# Machine-learning estimates

Cs₄PoO₅ [I4, No. 79] by ML-HSE -> estimated min. direct gap (incl. SOC) 2.76 eV
KRb₉Sn₃B₆O₂₆ [R-3m, No. 166] by ML-r²SCAN -> estimated min. direct gap (incl. SOC) 3.27 eV
CsCeI₅ [C2/c, No. 15] by ML-HSE -> estimated min. direct gap (incl. SOC) 1.33 eV
Cs₂CdSb₄Te₈ [P-1, No. 2] by ML-HSE -> estimated min. direct gap (incl. SOC) 1.27 eV
Ga₂RuO₆ [P2₁2₁2₁, No. 19] by ML-HSE -> estimated min. direct gap (incl. SOC) 1.39 eV
Zn₂AlGaO₅ [P6₃/mmc, No. 194] by ML-GW (G0W0@r²SCAN) -> estimated min. direct gap (incl. SOC) 4.82 eV
K2ThCl6 [P21/c] by ML-r²SCAN+rVV10 -> estimated min. direct gap (incl. SOC) 5.30 eV
Bi₄Sc₆O₁₅ [C2/c, No. 15] by ML-r²SCAN -> estimated min. direct gap (incl. SOC) 2.88 eV
Li6InN3 [Cc] by ML-HSE -> estimated min. direct gap (incl. SOC) 2.41 eV
CsLiTlF₅ [C2/c, No. 15] by ML-HSE -> estimated min. direct gap (incl. SOC) 5.23 eV
C₁₀H₁₆BrN₃ [Cc, No. 9] by ML-HSE -> estimated min. direct gap (incl. SOC) 4.61 eV
ordered AgRb₀.₅Na₀.₅Cl₂ [P2/m, No. 10] by ML-HSE -> estimated min. direct gap (incl. SOC) 3.92 eV
C₇H₈Br₃N₄ORe [P-1, No. 2] by ML-HSE -> estimated min. direct gap (incl. SOC) 2.25 eV
TlAgSb₂TeSe [Pnma, No. 62] by ML-HSE -> estimated min. direct gap (incl. SOC) 0.73 eV
Tl₂Ba₃At₈ [C2/m, No. 12] by ML-HSE -> estimated min. direct gap (incl. SOC) 2.73 eV
SBr₂O₆ [P2₁2₁2₁, No. 19] by ML-GW (G0W0@r²SCAN) -> estimated min. direct gap (incl. SOC) 5.18 eV
Cs₂ScPb₄SeBr₁₁ [P1, No. 1] by ML-r²SCAN+rVV10 -> estimated min. direct gap (incl. SOC) 2.28 eV
CdGeSe [Pnma, No. 62] by ML-HSE -> estimated min. direct gap (incl. SOC) 0.66 eV
RbAg₂VSe₄ [Ama2, No. 40] by ML-r²SCAN+rVV10 -> estimated min. direct gap (incl. SOC) 0.96 eV
Na2Sn2SbAs [P3m1] by ML-r²SCAN+rVV10 -> estimated min. direct gap (incl. SOC) 0.40 eV
MgClBr [C2/m] by ML-HSE -> estimated min. direct gap (incl. SOC) 6.01 eV
Rb₂PbTeO₆ [R3, No. 146] by ML-HSE -> estimated min. direct gap (incl. SOC) 3.07 eV
LiZnNO₄ [P-42₁m, No. 113] by ML-r²SCAN+rVV10 -> estimated min. direct gap (incl. SOC) 3.97 eV